Nb2MnRh9 (space group P4/mmm, tetragonal) | ML-DFT (r2SCAN) | lowest Drude plasma frequency: 4.07 eV
Ba2SrBiO6 (space group P-31c) | ML-DFT (r2SCAN) | lowest Drude plasma frequency: 0.67 eV
TaNb5Ru2 (space group I4/mmm) | ML-DFT (r2SCAN) | lowest Drude plasma frequency: 5.03 eV
ScPd2 (space group Pnma, orthorhombic) | ML-DFT (r2SCAN) | lowest Drude plasma frequency: 3.36 eV
La3PdIn11 (space group P4/mmm, tetragonal) | ML-DFT (r2SCAN) | lowest Drude plasma frequency: 3.31 eV
BiRh2Se2 (space group P21/m, monoclinic) | ML-DFT (r2SCAN) | lowest Drude plasma frequency: 2.16 eV
PdNi2Zn3 (space group P4/mmm) | ML-DFT (r2SCAN) | lowest Drude plasma frequency: 5.72 eV
Hf4InC3 (space group P63/mmc, hexagonal) | ML-DFT (r2SCAN) | lowest Drude plasma frequency: 1.87 eV
Ti6Nb3Al2GaFe5 (space group Cmmm, orthorhombic) | ML-DFT (r2SCAN) | lowest Drude plasma frequency: 1.52 eV
ScCo3Al2 (space group P6/mmm, hexagonal) | ML-DFT (r2SCAN) | lowest Drude plasma frequency: 2.38 eV
Sr4Co3Sb10Pt3 (space group Ibam, orthorhombic) | ML-r2SCAN+rVV10 | lowest Drude plasma frequency: 1.64 eV
In3Cu3SbPd13 (space group P4/mmm, tetragonal) | ML-DFT (r2SCAN) | lowest Drude plasma frequency: 3.79 eV
TiRhPd3 (space group C2/m) | ML-DFT (r2SCAN) | lowest Drude plasma frequency: 2.86 eV
PdGeAs2 (space group P21/c, monoclinic) | ML-r2SCAN+rVV10 | lowest Drude plasma frequency: 2.17 eV
La2Ag3Ga5 (space group Ibam, orthorhombic) | ML-DFT (r2SCAN) | lowest Drude plasma frequency: 3.58 eV
La2GaZnGe4 (space group Amm2, orthorhombic) | ML-DFT (r2SCAN) | lowest Drude plasma frequency: 1.93 eV